{"formula": "Pu5Br8", "sg": "C2/m, no. 12", "xc": "ML-r2SCAN+rVV10", "magnetization [T]": 0.79}
{"formula": "Ba2CoCr2O6", "sg": "I4/mmm, no. 139", "xc": "ML-r2SCAN+U", "highest zone-center longitudinal optical phonon frequency [cm^-1]": 673}
{"formula": "Pmc2_1 AlInN2(100) [wurtzite (11-20)]/P6/mmm Li3N(10-10) stack", "xc": "ML-r2SCAN+rVV10", "shortest film–substrate distance [Å]": 1.9}
{"formula": "ScZr4N5", "sg": "R-3m, no. 166", "xc": "ML-r2SCAN", "atomization energy per atom [eV atom⁻¹]": 7.1}